Machine-learning estimates, not calculations

Compound	Theory	Remark	Result
P63/m LaBr3(11-20) on P4/nmm BaHI(001)	surrogate r²SCAN+rVV10	-	work of separation (WoS) 0.3 J m⁻²
γ′-Cu3Al(100)/trirutile ZnSb2O6(101)	surrogate r²SCAN+rVV10	this method failed a lab check: work of separation	work of separation (WoS) 1.9 J m⁻²
hexagonal Cd(0001)/rhombohedral Ni3C(10-14)	surrogate r²SCAN+rVV10	-	work of separation (WoS) 2.9 J m⁻²
Fd-3m HfMo2(100) on P-43m Cu3NbS4(100)	surrogate r²SCAN+rVV10	this method failed a lab check: work of separation	work of separation (WoS) 2.8 J m⁻²
P4/mmm MnPd(110) on F-43m TiNiSn(110)	surrogate r²SCAN+rVV10	this method failed a lab check: work of separation	work of separation (WoS) 3.2 J m⁻²
Pm-3m LaSn3(100) on I4/mmm Ba4As2O(101)	surrogate r²SCAN+rVV10	this method failed a lab check: work of separation	work of separation (WoS) 1 J m⁻²
cubic Pd13Te3(100)/cubic PbTiO3(100)	surrogate r²SCAN+rVV10	this method failed a lab check: work of separation	work of separation (WoS) 1.3 J m⁻²
D0a TaNi3(010)/trigonal BiPO4(10-10)	surrogate r²SCAN+rVV10	this method failed a lab check: work of separation	work of separation (WoS) 1.9 J m⁻²
cubic MgAg(110)/orthorhombic NiFe2O4(100) [spinel (110)]	surrogate r²SCAN+rVV10	this method failed a lab check: work of separation	work of separation (WoS) 2 J m⁻²
monoclinic CaGa4O7(110)/rhombohedral KLaO2(10-14)	surrogate r²SCAN+rVV10	-	work of separation (WoS) 1.7 J m⁻²
R-3m Sb(0001) on I41/a CaWO4(001)	surrogate r²SCAN+rVV10	this method failed a lab check: work of separation	work of separation (WoS) 0.3 J m⁻²
cubic RuAl(111)/tetragonal PdHg(110)	surrogate r²SCAN+rVV10	-	work of separation (WoS) 2.9 J m⁻²
P213 RuGe(100) on P42/mnm TiO2(100)	surrogate r²SCAN+rVV10	-	work of separation (WoS) 0.7 J m⁻²
tetragonal NbP(001)/monoclinic LaNbO4(110)	surrogate r²SCAN+rVV10	this method failed a lab check: work of separation	work of separation (WoS) 1.6 J m⁻²
I4/mmm Gd2BiO2(001) on R32 Ni3Se2(10-11)	surrogate r²SCAN+rVV10	-	work of separation (WoS) 2.2 J m⁻²
β′-TaRu(110)/cubic GeTe(100)	surrogate r²SCAN+rVV10	this method failed a lab check: work of separation	work of separation (WoS) 2.5 J m⁻²
Rh(001)–OsO2(101) (rutile structure) interface	surrogate r²SCAN+rVV10	this method has passed no lab check, and failed one on pairs that react	interfacial cleavage energy 3.1 J m⁻²
Pm-3m ScRh3(100) on Pnma IrSi(101)	surrogate r²SCAN+rVV10	-	work of separation (WoS) 4.4 J m⁻²
Pnma CaSnO3(100) on R-3c LaAlO3(11-20)	surrogate r²SCAN+rVV10	-	work of separation (WoS) 3.7 J m⁻²
fluorite-type NiSi2(110)/tetragonal HgCdTe2(100) [zincblende (110)]	surrogate r²SCAN+rVV10	this method failed a lab check: work of separation	work of separation (WoS) 0.7 J m⁻²
cubic TaN(100)/orthorhombic Cu3Sn(001)	surrogate r²SCAN+rVV10	-	work of separation (WoS) 1.7 J m⁻²
fcc Cu(100)/tetragonal ZnSnP2(100)	surrogate r²SCAN+rVV10	this method failed a lab check: work of separation	work of separation (WoS) 1.7 J m⁻²
P312 SrGeTeO6(11-20) on R-3c Ga2O3(10-11)	surrogate r²SCAN+rVV10	-	work of separation (WoS) 1.7 J m⁻²
hexagonal HfB2(11-20)/monoclinic Ta2O5(100)	surrogate r²SCAN+rVV10	this method failed a lab check: work of separation	work of separation (WoS) 2.1 J m⁻²
cubic V3Sn(110)/tetragonal CoPt(100)	surrogate r²SCAN+rVV10	-	work of separation (WoS) 5.6 J m⁻²
tetragonal PaAs2(001)/hexagonal PtSb(10-10)	surrogate r²SCAN+rVV10	-	work of separation (WoS) 0.8 J m⁻²
trigonal TiSe2(0001)/rutile IrO2(100)	surrogate r²SCAN+rVV10	-	work of separation (WoS) 0.5 J m⁻²
P-6m2 NbN(10-10) on Fm-3m RbH(110)	surrogate r²SCAN+rVV10	this method failed a lab check: work of separation	work of separation (WoS) 0.6 J m⁻²
hexagonal Nb3Te4(10-10)/orthorhombic Sr2SnS4(100)	surrogate r²SCAN+rVV10	this method failed a lab check: work of separation	work of separation (WoS) 1.1 J m⁻²
P-3m1 Sc2C(01-11) on P4/mmm TiAl(110)	surrogate r²SCAN+rVV10	-	work of separation (WoS) 2.3 J m⁻²
Cmcm NbB(010) on Fm-3m K2Te(110)	surrogate r²SCAN+rVV10	this method failed a lab check: work of separation	work of separation (WoS) 1 J m⁻²
bcc Nb(100)/orthorhombic Rb2ZnCl4(001)	surrogate r²SCAN+rVV10	this method failed a lab check: work of separation	work of separation (WoS) 0.6 J m⁻²